{"formula": "glassy GaGeTeSe (atomic ratio Ga:Ge:Te:Se = 22:24:14:40)", "xc": "ML-r2SCAN+D3", "remark": "a learned potential made the glass", "formation energy [eV/atom]": -0.29}
{"formula": "glassy Si–Al–O–N (33.7 at.% Si, 3.3 at.% Al, 44.1 at.% O and 18.9 at.% N)", "xc": "ML-r²SCAN", "remark": "a learned potential made the glass", "formation energy [eV/atom]": -2.27}